formula & space group & system & functional & median lifetime (heat carriers) [ps] \\
\hline
monoclinic LiCr₃S₅ & No. 12 & T/K = 300 & ML-r2SCAN & 10.3 \\